Estimated by a model fitted to DFT

crystal & case & theory & binding energy (attraction positive) for Nb_Hf(-1) + Be_i(-2) → Nb_Hf–Be_i(-3) [eV] \\
\hline
monoclinic HfO2 & Nb_Hf-Be_i pair & ML-predicted HSE06 & 0.14 \\